Estimates, from a fitted model

Table. ML-estimated refractive index.
BF₉KNb: 1.4
Ba₂F₇INi₂: 1.6
NaP₃S₅ (Pna2₁, orthorhombic): 2.3
Pb₀.₅₄₁Sr₀.₀₁₁Cd₀.₂₇₃Ba₀.₁₇₅F₂: 1.7
F₆Hg₇P₄Sn: 2.7
Sr₀.₈Ba₀.₂BrF (P4/nmm, tetragonal): 1.7
BrF₄O₃V: 1.7
Er₃GaInP₅: 3.4
MgCoGeO4: 1.9
C(NH3)2I2: 1.8
K6Ge3C2F20: 1.3
Gd3Ga5S12: 2.5
BeF₇Rb₃Zn: 1.4
Na0.7K0.3YH2CO5: 1.6
Cl₇Eu₃H: 1.7
O₁₂Rb₂S₃Zn₂: 1.6
Cs2HfI6O18: 1.9
CdHg₂S₃: 2.6
CsZnSb0.95Te0.05: 3.1
Cs2Sr2S3O12: 1.6
Na2SrSiO4: 1.6
CuF₁₂P₂ (P-1, triclinic): 1.3
Cl₁₂P₂Zn: 1.7
AlCsS₂ (I-42d, tetragonal): 1.9